Learned estimates of DFT results:

With ML-DFT-r2SCAN, we obtain for SnRuLa3 [P-1] a reflectance (λ = 550 nm) of 52.2 %.

Calculations on Ti2RaO5 [Pnma] with ML-DFT-r2SCAN yield an ε_ionic of 15.1.

Calculations on Ni3FeZr9SrAs [Pnma] with ML-DFT-r2SCAN yield a Debye characteristic temperature of 298 K.

Calculations on Te9Zn2In [P4/mmm] with ML-DFT-r2SCAN yield a solar energy absorption of an opaque layer of 27.4 %.

Calculations on Pb3Zn4Hg2 [P-3m1] with ML-DFT-r2SCAN yield a net spin moment of 0.000 μB per atom.

With ML-r²SCAN+U, we obtain for Ni2Cr3HfSe6O5 [P422] a log-log slope of magnetic moment versus volume of 0.61.

Calculations on a NiAl (110) coating on YF3 (001) with ML-r²SCAN+rVV10 (remark: this method failed a lab check) yield an adhesion work (no more than twice the surface energy of the metal) of 0.65 J m-2.

With ML-DFT-r2SCAN, we obtain for CaMgPt2Al [P4/nmm] a solar energy absorption of an opaque layer of 33.1 %.

Calculations on Pb3AsO4 [C2/c] with ML-DFT-r2SCAN yield a ZPE of 47.4 meV/atom.

Calculations on Rh2Zn3Y [C2/m] with ML-DFT-r2SCAN yield a largest principal plasma frequency of 4.17 eV.

Calculations on CdCa2AsP [Cmc21] (evaluated at temperature T = 300 K) with ML-DFT-r2SCAN yield a lattice thermal conductivity of 2.46 W/m-K.

Calculations on a Tl (0001) coating on TiC (110) with ML-r²SCAN+rVV10 (remark: this method failed a lab check) yield an adhesion work (no more than twice the surface energy of the metal) of 0.91 J m-2.

With ML-DFT-r2SCAN, we obtain for Mo5Zr9S24 [Pmm2] a saturation magnetic polarisation J_s of 0.009 T.

Calculations on Co5ZrSrGe6 [Imm2] with ML-DFT-r2SCAN yield a lowest plasmon frequency of 17.5 eV.

With ML-DFT-r2SCAN, we obtain for MnZnTeRh2Se4 [P-1] a birefringence Δn of 0.295.

With ML-DFT-r2SCAN, we obtain for Ca19La2Si3B24Pt12 [P2/c] an interband part of Im ε(ω) at a photon energy of 1 eV of 16.4.

Calculations on SnNiMnF6 [P312] with ML-r²SCAN+U and HSE06 yield an infrared intensity sum of 2896 km/mol.

With ML-DFT-r2SCAN, we obtain for PbMnAg2S4 [I-4] a θ_D (from mean phonon frequency) of 302 K.

With ML-DFT-r2SCAN, we obtain for WTa4N5 [R-3m] a lightness in the CIE L*a*b* color space of 87.5.

With ML-r²SCAN+U and HSE06, we obtain for SrTa2Cr2W2O15 [Fd-3m] a birefringence Δn of 0.004.

Calculations on a ScB2 (11-20)/CuS2 (100) junction with ML-r²SCAN+rVV10 yield a work function difference (ScB2 minus CuS2) of -1.69 eV.

Calculations on melt-quenched amorphous In2O3-Ga2O3-ZnO (molar ratio 41.4:31:27.6) with ML-r²SCAN with HSE06's shift (remark: a learned potential made the glass; this method failed a lab check) yield a refractive index at a wavelength of 633 nm of 2.043.

With ML-DFT-r2SCAN, we obtain for La14PrZn12P21Au28 [P-4m2] an elastic tensor component C13 of 80 GPa.

Calculations on CoBa2SbSe3SO9 [P1] with ML-r²SCAN+rVV10 yield an elastic tensor component C12 of 32 GPa.

With ML-DFT-r2SCAN, we obtain for Ta5V5Mo4C16 [I-4] an interband part of Im ε(ω) at a photon energy of 2 eV of 19.2.

Calculations on IrSbAs [Pm] (evaluated at temperature T = 300 K) with ML-DFT-r2SCAN yield a percent of heat-carrying phonon scattering due to four-phonon processes of 2.93.

With ML-DFT-r2SCAN, we obtain for Zr2ZnAl3 [P63/mmc] a Pugh's ratio B/G of 1.31.

Calculations on AlAu3N4 [Cm] with ML-DFT-r2SCAN yield a highest Γ-point LO phonon wavenumber of 997 1/cm.

With ML-DFT-r2SCAN, we obtain for Pd5NiP2 [Immm] an interband part of Im ε(ω) at a photon energy of 2 eV of 16.1.

With ML-DFT-r2SCAN, we obtain for Cu4RhCa [F-43m] an interband part of Im ε(ω) at a photon energy of 3 eV of 10.8.

Calculations on sulfur substituting for fluorine (S_F) in BaZnBO3F [P-6] (growth conditions most conducive to defect formation) with ML-r²SCAN with HSE06 band edges (remark: further charges may be stable) yield a formation energy (charge +2, Fermi level at VBM) of -0.31 eV.

With ML-DFT-r2SCAN, we obtain for GaFe9Co3BW [P3m1] a Young's modulus of 210 GPa.